orthorhombic Ti$_{2}$NiTl$_{5}$ (space group Pbam) by ML-DFT-r2SCAN -> L* value 78.9
Ni3Zn4Al (space group Pmma) by ML-DFT-r2SCAN -> L* value 75.3
tetragonal Sr$_{3}$Y$_{3}$Cu$_{2}$Pd$_{2}$Rh$_{2}$ (space group I$\bar{4}$) by ML-DFT-r2SCAN -> L* value 76.5
orthorhombic CaMg$_{2}$In$_{14}$GaCu$_{10}$ (space group Imm2) by ML-DFT-r2SCAN -> L* value 90.6
Al2Mg2Sn (space group C2/c) by ML-DFT-r2SCAN -> L* value 91.2
orthorhombic RhS$_{3}$Ge$_{2}$ (space group Pmc2$_{1}$) by ML-DFT-r2SCAN -> L* value 67.3
rhombohedral Sc$_{2}$Mg$_{15}$Ga$_{2}$ (space group R$\bar{3}$m) by ML-DFT-r2SCAN -> L* value 89.0
tetragonal La$_{3}$Mg$_{8}$Al$_{2}$PdPt$_{2}$ (space group P4mm) by ML-DFT-r2SCAN -> L* value 83.7
YMg4Pd2 (space group Cmmm) by ML-DFT-r2SCAN -> L* value 87.4
monoclinic MgAg$_{5}$Ga$_{6}$ (space group C2/m) by ML-DFT-r2SCAN -> L* value 91.9
orthorhombic Y$_{2}$Ag$_{3}$ (space group Immm) by ML-DFT-r2SCAN -> L* value 80.7
rhombohedral Nb$_{3}$In$_{2}$Cu$_{3}$Pd$_{2}$ (space group R$\bar{3}$m) by ML-DFT-r2SCAN -> L* value 79.7
hexagonal Nb$_{4}$N$_{2}$SbS (space group P$\bar{6}$m2) by ML-DFT-r2SCAN -> L* value 81.1
monoclinic Sr$_{3}$Ga$_{2}$ (space group C2/m) by ML-DFT-r2SCAN -> L* value 77.2
rhombohedral TiAu$_{2}$In$_{2}$ (space group R$\bar{3}$) by ML-DFT-r2SCAN -> L* value 80.4
monoclinic SrPd$_{5}$Sn$_{2}$ (space group C2/m) by ML-DFT-r2SCAN -> L* value 79.0